Estimates, from a fitted model

The ML-estimated coefficient of thermal expansion of BaGe2O5 is usually quoted as 11.0 10⁻⁶/K.